Estimated by a model fitted to DFT

o-hafnium dioxide (#29), Ta(Hf)-N(i) complex | estimated HSE (remark: shallow levels aren't counted) | transition level above valence band (-1/-2): 5.17 eV